| compound | symmetry | case | method | remark | result |
|---|---|---|---|---|---|
| crystalline Nb3Zr on amorphous Al2O3 | - | - | ML-DFT (r2SCAN) | a learned potential made the glass; this method failed a lab check | WF_eff 3.80 eV |
| orthorhombic vanadium disilicide | Fddd | interstitial Si (Si$_{\mathrm{i}}$) diffusion, path: the easiest | ML-r2SCAN on a learned potential's paths | - | migration barrier 0.42 eV |
| Ti$_{3}$Au deposited on ZnO(0001) | - | - | ML-r2SCAN with HSE06 band edges | this method failed a lab check | Schottky barrier to the conduction band -0.67 eV |
| orthorhombic AsCs | Cmce | - | ML-DFT (r2SCAN) | - | effective mass of holes 1.26 m_0 |
| monolayer PdS2 on Ca2N | - | - | ML-r2SCAN+rVV10 with HSE06 band edges | this method failed a lab check | Schottky barrier to the conduction band 0.69 eV |
| hexagonal titanium | P6$_{3}$/mmc | dilute Ag solute | ML-DFT (r2SCAN) | - | heat of solution with respect to the pure elemental solute 0.43 eV |
| BeSnP2 | P-4m2 | - | ML-hybrid DFT (HSE06) | - | predicted band gap 1.27 eV |
| trigonal C$_{2}$Ga$_{2}$NbTi$_{3}$ | P3m1 | - | ML-DFT (r2SCAN) | - | bulk modulus B 162 GPa |